These calculated values have been blurred a little, so none is exact

{"formula": "Y₂O₃ (yttria)", "sg": "Ia3̄, #206", "case": "Sb interstitial migration, bixbyite, charge state +5", "xc": "approximate HSE", "remark": "r2SCAN's barrier changed by -0.42 eV from the smaller supercell to the larger, so it may not be converged in the cell's size; In r2SCAN a form with the displaced host atom further from the guest, or the host further rearranged, lies up to 0.3 eV below the lowest compact form", "migration barrier for 3D diffusion [eV]": 2.33}
{"formula": "rhombohedral LAO", "sg": "R3̄c, #167", "case": "oxygen divacancy", "xc": "approximate HSE", "(+4/+2) charge transition level below the CBM [eV]": 1.87}
{"formula": "GaN (gallium nitride)", "sg": "P6₃mc, #186", "case": "Al interstitial migration, wurtzite, charge state +1", "xc": "approximate HSE", "migration barrier in the (0 0 1) plane [eV]": 1.23}
{"formula": "HfO₂ (hafnia)", "sg": "Pca2₁, #29", "case": "Mg interstitial migration, polar orthorhombic, charge state +2", "xc": "approximate r²SCAN", "barrier to migration in the [0 0 1] direction [eV]": 2.33}
{"formula": "4H-silicon carbide", "case": "substitutional vanadium impurity at the Si site complexed with a substitutional Mg impurity at the Si site", "xc": "approximate HSE", "binding energy of the complex (Mg_{Si}⁻¹ + vanadium_{Si}⁰ -> (Mg_{Si}–vanadium_{Si})⁻¹, isolated defects minus complex) [eV]": 1.23}
{"formula": "MoS₂ (molybdenum disulphide)", "sg": "P6₃/mmc, #194", "case": "Co interstitial migration, bulk 2H, charge state 0, unpaired electrons: 1", "xc": "approximate r²SCAN", "migration barrier in the (0 0 1) plane [eV]": 0.96}
{"formula": "diamond cubic silicon", "case": "Li in an interstitial position complexed with a substitutional Sn impurity", "xc": "approximate HSE", "binding energy of the complex (neutral pair from neutral constituents, isolated defects minus complex) [eV]": 0.57}
{"formula": "HfSiO₄ (hafnium silicate)", "sg": "I4₁/amd, #141", "case": "Si on the Hf site complexed with a substitutional N impurity at the O site", "xc": "approximate HSE", "remark": "N_O–Si_Hf(+4) may not be converged", "binding energy of the complex (N_{O}⁺⁴ + Si_{Hf}⁰ -> (N_{O}–Si_{Hf})⁺⁴, isolated defects minus complex) [eV]": 3.72}
{"formula": "anatase TiO2", "sg": "I41/amd", "case": "vacancy of O next to interstitial H", "xc": "approximate HSE", "remark": "the atom fills the vacancy", "(+3/+1) charge transition level below the CBM [eV]": 0.53}
{"formula": "sapphire (aluminum oxide)", "case": "substitutional Zr impurity at the Al site complexed with a substitutional Si impurity at the Al site", "xc": "approximate HSE", "remark": "some electrons of Si_Al–Zr_Al(-3) may be the host's own; some electrons of Si_Al–Zr_Al(-4) may be the host's own", "(-3/-4) charge transition level above the VBM [eV]": 7.01}
{"formula": "InGaZnO4", "sg": "P2/m", "case": "Sn on In's site next to interstitial F, an ordered alloy", "xc": "approximate HSE", "remark": "Sn_In–F_i(+2) can rearrange into a lower defect; Sn_In–F_i(+1) is lower with its parts further apart; the host may rearrange around Sn_In–F_i(+1); Sn_In–F_i can rearrange into a lower defect", "(+2/+1) charge transition level below the CBM [eV]": 3.41}
{"formula": "α-quartz silica", "case": "substitutional S impurity at the O site complexed with a substitutional Mg impurity at the Si site", "xc": "approximate HSE", "binding energy of the complex (Mg_{Si}⁻¹ + S_{O}⁰ -> (Mg_{Si}–S_{O})⁻¹, isolated defects minus complex) [eV]": 1.94}
{"formula": "β-Ga2O3", "sg": "C2/m", "case": "C on O's site next to Sn on Ga's site", "xc": "approximate HSE", "binding energy of the complex (Fermi level in the middle of the gap, isolated defects minus complex) [eV]": -0.68}
{"formula": "wurtzite aluminum nitride", "sg": "P6₃mc, #186", "case": "H in an interstitial position complexed with a substitutional Ge impurity at the Al site", "xc": "approximate HSE", "binding energy of the complex (Ge_{Al}⁻¹ + Hᵢ⁻¹ -> (Ge_{Al}–Hᵢ)⁻², isolated defects minus complex) [eV]": -0.03}
{"formula": "cubic cadmium telluride", "case": "substitutional P impurity at the Te site complexed with a substitutional Cl impurity at the Te site", "xc": "approximate HSE", "binding energy of the complex (neutral pair from neutral constituents, isolated defects minus complex) [eV]": 1.7}
{"formula": "zincblende gallium arsenide", "case": "substitutional Sn impurity at the Ga site complexed with a substitutional Se impurity at the As site", "xc": "approximate HSE", "(+2/0) charge transition level above the VBM [eV]": 0.57}
{"formula": "BeO", "sg": "P63mc", "case": "Na migration by the interstitial mechanism, wurtzite, charge +1", "xc": "approximate HSE", "migration barrier in the (0 0 1) plane [eV]": 0.69}
{"formula": "h-boron nitride", "sg": "P6₃/mmc, #194", "case": "substitutional O impurity at the N site complexed with a substitutional C impurity at the N site", "xc": "approximate HSE", "binding energy of the complex (Fermi level at the valence band maximum, isolated defects minus complex) [eV]": 0.12}
{"formula": "HfZrO₄ (HZO)", "sg": "Pc, #7", "case": "O vacancy defect complexed with a substitutional Mg impurity at the Hf site, ordered alloy structure", "xc": "approximate HSE", "remark": "the host may rearrange around Mg_Hf(0)", "binding energy of the complex (neutral pair from neutral constituents, isolated defects minus complex) [eV]": 7.03}
{"formula": "Si₂N₂O (disilicon dinitride oxide)", "sg": "Cmc2₁, #36", "case": "H in an interstitial position complexed with a substitutional F impurity at the O site", "xc": "approximate HSE", "remark": "the host may rearrange around F_O–H_i(0); the host may rearrange around F_O(0)", "binding energy of the complex (neutral pair from neutral constituents, isolated defects minus complex) [eV]": 3.93}
{"formula": "α-quartz germania", "sg": "P3₁21, #152", "case": "substitutional P impurity at the Ge site complexed with a substitutional F impurity at the O site", "xc": "approximate HSE", "remark": "F_O–P_Ge(0) has rearranged away from the named sites", "(+2/0) charge transition level above the VBM [eV]": 3.93}
{"formula": "CoSi₂ (cobalt disilicide)", "sg": "Fm3̄m, #225", "case": "diffusion of Co-site Ge via Co vacancies, fluorite-type", "xc": "approximate r²SCAN", "remark": "In r2SCAN the search met a form with two or more host atoms on other elements' sites, 1.7 eV under the path's top", "migration barrier for 3D diffusion [eV]": 2.55}
{"formula": "Ti (titanium)", "sg": "P6₃/mmc, #194", "case": "diffusion of Ti-site Si via Ti vacancies, hcp", "xc": "approximate r²SCAN", "migration barrier in the (0 0 1) plane [eV]": 1.2}
{"formula": "MgO", "sg": "Fm-3m", "case": "Ga on Mg's site next to Ti on Mg's site", "xc": "approximate HSE", "(+2/+1) charge transition level above the VBM [eV]": 4.18}